Machine-learning estimates, not calculations

[estimated r2SCAN+rVV10] Fm-3m NdN(100) on R-3c Ga2O3(01-12): work of separation = 2.63 J/m²
[estimated r2SCAN+rVV10] orthorhombic ZrSi (001) covered by monoclinic CoGe (001): work of separation = 3.74 J/m²
[estimated r2SCAN+rVV10] interface between Fe (110) and MoB (110) (remark: this method has passed no lab check, and failed one on pairs that react): work of separation = 4.38 J/m²
[estimated r2SCAN+rVV10] cubic LuRh2 (111) covered by cubic LaNi2 (111): work of separation = 3.8 J/m²
[estimated r2SCAN+rVV10] rhombohedral Th3N4 (0001) covered by orthorhombic Cu2GeTe3 (010) (remark: this method failed a lab check: work of separation): work of separation = 0.85 J/m²
[estimated r2SCAN+rVV10] cubic ZrRu (110) covered by cubic VN (100): work of separation = 2.83 J/m²
[estimated r2SCAN+rVV10] rhombohedral Bi2Te3 (0001) covered by α-Li3N (10-10): work of separation = 0.57 J/m²
[estimated r2SCAN+rVV10] tetragonal Ta2B (001) covered by face-centered cubic Al (110): work of separation = 3.6 J/m²
[estimated r2SCAN+rVV10] tetragonal Mo3B2 (110) covered by Fe2P-type Pd2Si (0001): work of separation = 4 J/m²
[estimated r2SCAN+rVV10] orthorhombic SrH2 (100) covered by tetragonal Zr5Te4 (110) (remark: this method failed a lab check: work of separation): work of separation = 1.08 J/m²
[estimated r2SCAN+rVV10] P63/mmc Re(10-10) on Pm-3m MgPd(111): work of separation = 3.29 J/m²
[estimated r2SCAN+rVV10] cubic NaBr (100) covered by orthorhombic SrN6 (001): work of separation = 0.25 J/m²